1. ZrRu (111) [Pm-3m] on a NbSi2 (10-10) [P6222] substrate: ML-r²SCAN+rVV10 (remark: this method failed a lab check) work of separation 4.73 J/m²
2. tetragonal AlBe2N4P [P-4m2, #115]: ML-r²SCAN E_f -1.26 eV/atom
3. trigonal Ga2Mg2S2Se3 [P-3m1, #164], single Ga ↔ S site swap, charge: 0: ML-r²SCAN defect formation energy E_form of a closely spaced antisite pair 3.22 eV
4. amorphous O64B36 at 2.506 g/cm³: ML-r²SCAN+rVV10 (remark: a learned potential made the glass) Young's modulus 112 GPa
5. hexagonal AlAuTi [P63/mmc, #194], single Al ↔ Au site swap, charge: 0: ML-r²SCAN defect formation energy E_form of a closely spaced antisite pair 0.68 eV
6. orthorhombic Ge2Te3 (1 0 1) surface [Pnma, #62]: ML-r²SCAN surface formation energy 0.11 J/m²
7. triclinic As2BeGe [P1, #1], As vacancy: ML-HSE (remark: further charges may be stable) acceptor ionization energy (0/-1) 0.58 eV
8. tetragonal Ca2F5Mg2Sb [P4/m, #83]: ML-r²SCAN+rVV10 G 31.0 GPa
9. As2P7Ru6NO32 [Cm]: an ML model of an optimally tuned hybrid with spin-orbit coupling estimated band-gap energy 2.09 eV
10. orthorhombic IrMo7O16 [Immm, #71]: ML-r²SCAN (remark: without LO-TO splitting) highest optical phonon frequency at Γ 733 cm^-1
11. cubic CaRh2Y (3 1 1) surface [Fm-3m, #225]: ML-r²SCAN E_ad of H using r²SCAN -0.96 eV
12. rhombohedral BaGeNi2 [R-3m, #166]: ML-r²SCAN Drude plasma frequency 4.81 eV
13. amorphous ZrO2 with a crystalline VWC2 overlayer: ML-r²SCAN (remark: a learned potential made the glass) unrelaxed work of separation 1.43 J/m²
14. R-3c GaF3(01-12) on I23 Bi12SiO20(110): ML-r²SCAN+rVV10 with HSE06 band edges valence band step from Bi12SiO20 to GaF3 -5.24 eV
15. monoclinic In2Li2O16TeW3 [P2, #3]: ML-r²SCAN r2SCAN high-frequency relative permittivity 4.28
16. trigonal CaCl6NaY [P-31c, #163]: ML-r²SCAN+rVV10 hole effective mass m_p* 3.3 m_0